Estimated by a model fitted to DFT

{"formula": "monoclinic ZrO2", "case": "Ag occupying one Zr site directly beside La at a site normally held by Zr", "xc": "ML-estimated HSE06", "remark": "shallow levels aren't counted", "-2/-3 thermodynamic level (from VBM) [eV]": 2.19}
{"formula": "GaAs", "sg": "F-43m", "case": "interstitial P atoms in the 0 charge state, zinc-blende", "xc": "ML-estimated r2SCAN", "kinetic barrier to long-range diffusion [eV]": 0.78}
{"formula": "crystalline InGaZnO4, with Ga and Zn ordered in rows", "case": "Hf_Ga-Si_Ga complex", "xc": "surrogate HSE06", "binding energy (positive if they attract) (between neutral defects) [eV]": -0.13}
{"formula": "β-Ga2O3", "sg": "C2/m", "case": "complex of the Br-on-O substitution and the Fe_Ga substitutional defect at nearest-neighbour separation", "xc": "ML-HSE06", "neutral binding energy [eV]": 1.15}
{"formula": "bulk 2H-WSe2", "case": "nearest-neighbour pair of substitutional C on the W site and the Ta-on-W substitution", "xc": "estimated HSE06", "binding energy (positive if they attract) (between neutral defects) [eV]": 0.37}
{"formula": "cubic In2O3", "case": "scandium atom occupying an indium site beside a nitrogen atom occupying an oxygen site", "xc": "estimated HSE06", "association energy for N_O(-1) + Sc_In(0) → N_O–Sc_In(-1) [eV]": -0.23}
{"formula": "hexagonal La2O3", "case": "Mg on La's site next to a vacancy of La", "xc": "ML-HSE06", "remark": "shallow levels aren't counted", "energy of the -2/-4 transition below the conduction band bottom [eV]": 3.48}
{"formula": "Si", "sg": "Fd-3m", "case": "interstitially diffusing Ge in charge state +1, diamond-cubic", "xc": "ML-predicted r2SCAN", "activation energy for migration [eV]": 0.75}
{"formula": "zinc-blende ZnTe", "case": "arsenic on the tellurium site paired with a missing zinc atom", "xc": "ML-HSE06", "remark": "shallow levels aren't counted", "thermodynamic +1/0 level above the valence band [eV]": 0.35}
{"formula": "C", "sg": "Fd-3m", "case": "Mn_i defect next to substitutional S on the C site", "xc": "ML-HSE06", "remark": "shallow levels aren't counted", "+4/+3 level relative to the VBM [eV]": 0.16}
{"formula": "zinc-blende ZnSe", "case": "one F atom in an interstitial position as a nearest neighbour of the C_Se substitutional defect", "xc": "ML-HSE06", "defect-pair binding energy for C_Se(-1) + F_i(-1) → C_Se–F_i(-2) [eV]": -0.04}
{"formula": "zinc-blende GaP", "case": "Cl on P's site next to F on P's site", "xc": "surrogate HSE06", "binding energy (positive if they attract) (Cl_P(0) + F_P(0) → Cl_P–F_P(0)) [eV]": 1.33}
{"formula": "monoclinic HfO2", "case": "Ta substituting for Hf paired with Li substituting for Hf at nearest-neighbour distance", "xc": "ML-predicted HSE06", "binding energy (positive if they attract) (Li_Hf(-1) + Ta_Hf(+1) → Li_Hf–Ta_Hf(0)) [eV]": 0.43}
{"formula": "hexagonal BN", "case": "Al_B-P_N pair", "xc": "ML-HSE06", "remark": "shallow levels aren't counted", "E(+2/+1) − E_VBM [eV]": 0.86}
{"formula": "rhombohedral LaAlO3", "sg": "R-3c", "case": "substitutional P on the La sublattice next to a vacant Al site", "xc": "ML-HSE06", "binding energy with pair and constituents neutral [eV]": 5.43}
{"formula": "4H-SiC", "case": "1NN complex of Zn on the C sublattice with the P_Si substitutional defect", "xc": "ML-predicted HSE06", "binding energy of the complex formed via P_Si(+1) + Zn_C(+1) → P_Si–Zn_C(+2) [eV]": 0.43}